Surrogate-model predictions

Compound; Method; Remark; Work of separation W_sep [J m⁻²]
In(101) grown on hexagonal CuAlO₂(101̄0); ML-predicted r²SCAN+rVV10; this method failed a lab check: work of separation; 0.55